Output of a DFT surrogate (not first-principles results):

ML-r²SCAN+rVV10 run on Ga2TeSe4 (space group I4/m) finished: mean lattice thermal conductivity with one isotope of each element at 300 K by the Boltzmann equation in r2SCAN = 4.7 W/(m K)
ML-r²SCAN+rVV10 run on Ga3AlSb4 (space group I-42m), at 300 K finished: isotopically pure lattice thermal conductivity = 37 W/(m K)
ML-DFT (r2SCAN) run on Al2CdAs2Te (space group #36), temperature: 300 finished: mean lattice thermal conductivity with one isotope of each element at 300 K by the Boltzmann equation in r2SCAN = 8.3 W/(m K)
ML-r²SCAN+rVV10 run on Pt4CdS5 (space group #119), at 300 kelvin finished: isotopically pure lattice thermal conductivity = 21.2 W/(m K)
ML-r²SCAN+rVV10 run on Cs3La2As3Se21 (space group Pmn21) finished: mean lattice thermal conductivity with one isotope of each element at 300 K by the Boltzmann equation in r2SCAN = 0.283 W/(m K)
ML-r²SCAN+rVV10 run on Cd2Al2AsPS2 (space group #8), at 300 kelvin finished: isotopically pure lattice thermal conductivity = 8.9 W/(m K)
ML-DFT (r2SCAN) run on Mg2GeTe4 (space group I-42m) finished: mean lattice thermal conductivity with one isotope of each element at 300 K by the Boltzmann equation in r2SCAN = 2.75 W/(m K)
ML-r²SCAN+rVV10 run on Sr3BaKSiS4 (space group #2), temperature: 300 finished: mean lattice thermal conductivity with one isotope of each element at 300 K by the Boltzmann equation in r2SCAN = 2.42 W/(m K)
ML-DFT (r2SCAN) run on IrBi21Ga3Y5O45 (space group #2) finished: mean lattice thermal conductivity with one isotope of each element at 300 K by the Boltzmann equation in r2SCAN = 1.40 W/(m K)
ML-r²SCAN+rVV10 run on Mg3AsSe4I (space group #186), at 300 kelvin finished: isotopically pure lattice thermal conductivity = 2.12 W/(m K)
ML-DFT (r2SCAN) run on Ta2O7C (space group #10), at 300 kelvin finished: isotopically pure lattice thermal conductivity = 4.7 W/(m K)
ML-DFT (r2SCAN) run on Gd2CaO4 (space group #63), at 300 kelvin finished: isotopically pure lattice thermal conductivity = 4.1 W/(m K)
ML-DFT (r2SCAN) run on Al2Cr2TeS3 (space group #5), at 300 kelvin finished: isotopically pure lattice thermal conductivity = 4.5 W/(m K)
ML-DFT (r2SCAN) run on Hg2AgBS4 (space group #176), at 300 kelvin finished: isotopically pure lattice thermal conductivity = 0.39 W/(m K)
ML-DFT (r2SCAN) run on RaGeF6 (space group R-3), at 300 K finished: isotopically pure lattice thermal conductivity = 1.93 W/(m K)
ML-DFT (r2SCAN) run on ZnS2O7 (space group P-1), at 300 K finished: isotopically pure lattice thermal conductivity = 1.45 W/(m K)
ML-DFT (r2SCAN) run on SrAs2O6 (space group #162), at 300 kelvin finished: isotopically pure lattice thermal conductivity = 13.5 W/(m K)
ML-DFT (r2SCAN) run on Sn11GdSr4O16 (space group #1), at 300 kelvin finished: isotopically pure lattice thermal conductivity = 1.65 W/(m K)
ML-r²SCAN+rVV10 run on Cs2Sb5P3Se9S7 (space group #44), temperature: 300 finished: mean lattice thermal conductivity with one isotope of each element at 300 K by the Boltzmann equation in r2SCAN = 0.318 W/(m K)
ML-DFT (r2SCAN) run on WGa2Be3Se6O3 (space group #8), at 300 kelvin finished: isotopically pure lattice thermal conductivity = 11.5 W/(m K)
ML-DFT (r2SCAN) run on Ca6BiSbTePdSe (space group #156) finished: mean lattice thermal conductivity with one isotope of each element at 300 K by the Boltzmann equation in r2SCAN = 1.13 W/(m K)
ML-DFT (r2SCAN) run on V3Ca6Si6N17 (space group #82) finished: mean lattice thermal conductivity with one isotope of each element at 300 K by the Boltzmann equation in r2SCAN = 2.64 W/(m K)
ML-DFT (r2SCAN) run on Sn2Zn2Be3As6 (space group #9), temperature: 300 finished: mean lattice thermal conductivity with one isotope of each element at 300 K by the Boltzmann equation in r2SCAN = 16.2 W/(m K)
ML-r²SCAN+rVV10 run on Zr6Se9S2O (space group #3), at 300 kelvin finished: isotopically pure lattice thermal conductivity = 3.5 W/(m K)
ML-r²SCAN+rVV10 run on OsCoSrO6 (space group #149) finished: mean lattice thermal conductivity with one isotope of each element at 300 K by the Boltzmann equation in r2SCAN = 6.2 W/(m K)
ML-DFT (r2SCAN) run on Ba4Ca2Sn9O24 (space group C2/m), temperature: 300 finished: mean lattice thermal conductivity with one isotope of each element at 300 K by the Boltzmann equation in r2SCAN = 5.2 W/(m K)
ML-r²SCAN+U run on MnDy2BaO5 (space group #62), at 300 kelvin finished: isotopically pure lattice thermal conductivity = 3.16 W/(m K)
ML-r²SCAN+rVV10 run on CuLa3SiS7 (space group #173), at 300 kelvin finished: isotopically pure lattice thermal conductivity = 2.97 W/(m K)
ML-DFT (r2SCAN) run on CaLi2GeO4 (space group #121) finished: mean lattice thermal conductivity with one isotope of each element at 300 K by the Boltzmann equation in r2SCAN = 7.9 W/(m K)
ML-r²SCAN+rVV10 run on Tl3Cu3V2S8 (space group R3) finished: mean lattice thermal conductivity with one isotope of each element at 300 K by the Boltzmann equation in r2SCAN = 0.41 W/(m K)
ML-DFT (r2SCAN) run on GeSb2O7 (space group #84) finished: mean lattice thermal conductivity with one isotope of each element at 300 K by the Boltzmann equation in r2SCAN = 14.9 W/(m K)
ML-r²SCAN+rVV10 run on KPtPS4 (space group I4/mcm), temperature: 300 finished: mean lattice thermal conductivity with one isotope of each element at 300 K by the Boltzmann equation in r2SCAN = 1.88 W/(m K)